Neural-network predictions for real and hypothetical materials

crystal & symmetry & theory & remark & result \\
\hline
a-Ga₀.₅₄Mg₀.₄₂B₀.₀₄O₀.₃₇₄N₀.₆₁₁ & - & ML-r2SCAN+rVV10 & a learned potential made the glass & elastic modulus (E) 132 GPa \\
GeSi₂Te₅ & P4/nmm, no. 129 & ML-r2SCAN+rVV10 & - & bulk modulus K 23.2 GPa \\